(02$\bar{2}$1) SrLa$_2$ZrO$_6$ surface [R3, rhombohedral] | ML-DFT-r2SCAN | ionization energy 4.44 eV
Ta$_5$CuRu$_2$Pt$_{10}$ [C2/m, monoclinic] | ML-DFT-r2SCAN | plasma frequency 2.78 eV
(110) DyTl$_7$ surface [Fm$\bar{3}$m, cubic] | ML-DFT-r2SCAN | work function 3.67 eV
OsBeGe [Fdd2, orthorhombic] | ML-r²SCAN+rVV10 | mean linear thermal expansion at 300 K 6.3 ppm/K
amorphous Sb$_9$Si$_{12}$Se$_{79}$ | an ML model of a learned potential | density 4.02 g/cm³
Ca2Sn3Ge6Au4 [I41/a] | ML-r²SCAN+rVV10 | formation energy -0.27 eV/atom
Bi$_8$Te$_9$ [R$\bar{3}$m, rhombohedral], Bi/Te site exchange, charge: 0 | ML-r²SCAN+rVV10 | energy to exchange two nearby atoms 0.07 eV
amorphous 70.3TiO$_2$–21.2Bi$_2$O$_3$–8.5WO$_3$ (mol%) | ML-r²SCAN+rVV10 (remark: a learned potential made the glass) | formation energy -2.63 eV/atom
Hf5Te2 [Cmcm], (010) surface | ML-DFT-PBEsol | surface energy 0.35 J/m2
Ca$_2$MgHfSe$_5$ [Cmc2$_1$, orthorhombic] | ML-r²SCAN+rVV10 | mean electron effective mass 0.52 m_e
Sr2GeAs2 [P21/c] | ML-r²SCAN+rVV10 | hole mass 0.75 m_e
Sr$_3$Sb$_2$Sn$_2$S$_4$ [P$\bar{1}$, triclinic] | ML-r²SCAN and r²SCAN+rVV10 | electronic permittivity 8.6
Ca$_2$GdSbO$_6$ [R3, rhombohedral] | ML-DFT-r2SCAN | estimated band gap 4.28 eV
TiB2 [Pnma], (112) surface | ML-DFT-r2SCAN | surface energy 3.18 J/m2
Hf6MnSb2 [P-62m], (11-20) surface | ML-DFT-r2SCAN | adsorption energy of H by r2SCAN -1.37 eV
amorphous Si$_{0.94}$Y$_{0.06}$O$_{1.716}$N$_{0.17}$ | an ML model of a learned potential | density 2.45 g/cm³
LiYZnCdS$_4$ [P$\bar{1}$, triclinic], vacancy on the Zn sublattice (VZn), optimal growth conditions for forming the defect | ML-r²SCAN with HSE06 band edges (remark: further charges may be stable) | formation energy with Fermi level in mid gap 1.11 eV
H dissolved in Au at 700 K | ML-DFT-r2SCAN | free energy of segregation to grain boundaries -0.13 eV
MnAlSn$_4$S$_8$ [F$\bar{4}$3m, cubic] | ML-DFT-r2SCAN (remark: without LO-TO splitting) | highest zone-center phonon frequency 364 cm-1
(0001) BaY$_2$Se$_3$ surface [P$\bar{3}$m1, trigonal] | ML-r²SCAN+rVV10 | work function 2.78 eV
Li$_6$CaO$_4$ [P4$_2$/nmc, tetragonal] | ML-DFT-r2SCAN (remark: without LO-TO splitting) | highest zone-center phonon frequency 689 cm-1
Ni5Ga3 on AlSb(110) | ML-DFT-r2SCAN | interface energy 0.77 J/m²
(10$\bar{1}$0) Sr$_2$OBr$_2$ surface [P$\bar{3}$m1, trigonal] | ML-r²SCAN+rVV10 | ionization energy 6.02 eV
BaF$_2$(110) on a CoB(110) substrate | ML-r²SCAN+rVV10 (remark: this method failed a lab check) | work of separation 0.83 J/m²